Rough figures, taken from calculations and perturbed at random.

Modelling Ga substituting for Si in atomic plane 3 of the interface between amorphous Ti0.33(Si,Ge)0.67 and Si0.5Ge0.5 (site 1, coordinated by 1 Ge and 3 Si, sample 3) with approximate r2SCAN (VASP, unrelaxed, k points: 6), one finds that the shift of the electron barrier is 0.74 eV.
With exchange and correlation described by approximate HSE06 + spin-orbit coupling, the shift of the electron barrier for B for Si in the film (site 1, with 4 Ti and 3 Si as neighbours) at a contact of amorphous Ti0.50(Si,Ge)0.50 on Si0.5Ge0.5, sample 4 is about -0.08 eV.
In approximate HSE06, the transition level above valence band (+1/0) associated with substitutional Mg on the Hf site paired with substitutional Zr on the Hf site in monoclinic hafnia (remark: the host may rearrange around Mg_Hf–Zr_Hf(+1); a lower state of Mg_Hf–Zr_Hf(+1) may be missing) is 1.5 eV.
Within the approximate HSE06 + spin-orbit coupling approximation, the hole barrier from the first layer into the second for Al0.875Ga0.125N/Al0.5Ga0.5N on AlN(0001) (remark: this method failed a lab check: barrier for holes) takes the value about -0.4 eV.
What does approximate HSE06 give for the transition level below conduction band (+4/+3) of substitutional Sn on the In site paired with substitutional W on the In site in cubic indium(III) oxide? about 0.92 eV.
Note that the approximate r²SCAN transition level above valence band (+1/0) for substitutional B on the Si site paired with an O vacancy in quartz (silicon dioxide) (P3221, #154) is about 4.06 eV.
For the free energy of segregation to grain boundaries of the Ti host with Ca solute at T = 500 K, approximate r²SCAN yields -0.3 eV.
Note that the approximate r²SCAN segregation energy per defect for a (10-14) GB in Ru (configuration 2) with interstitial O at site 2 is about -2.43 eV.
We report the approximate r2SCAN+rVV10 with HSE06 band edges electron barrier for a V(110) coating on cubic perovskite-structured KTaO3(110) (remark: the interface didn't stay intact) as -0.35 eV.
The segregation energy (from the interior of In0.25Ga0.75N) obtained with approximate HSE06 for interstitial H at the In0.25Ga0.75N/GaN(0001) interface (sheet concentration of 2.85×10¹⁴ atoms/cm²) is about 0.0 eV.
Entry for interstitial Ar (Ar(i)) diffusion in θ-aluminum oxide (C2/m, #12, q = 0): approximate r²SCAN migration barrier (along [0 1 0]) = about 0.2 eV.
What does approximate r²SCAN give for the lowest energy found relative to the nearest pair (charge +1, 2.52 Å apart) of a substitutional P atom paired with a substitutional Si atom in cubic diamond (carbon)? -2.03 eV.
We consider S on As's site next to Zn on Ga's site in CuAu-I ordered InGaAs2 (P-4m2, an ordered alloy), for which the approximate r²SCAN lowest energy found relative to the nearest pair (charge 0, 4.84 Å apart) is 0.4 eV.
The energy relative to the main interface site (as an interstitial, in the interface) that approximate HSE06 assigns to Na as an interstitial at the interface of Ge on Si(001) (1.69×10¹⁴ per cm²) is 0.04 eV.
Approximate r2SCAN+rVV10 puts the unrelaxed work of separation for ML PtSe2 supported on Sn(101) at about 0.48 J/m².
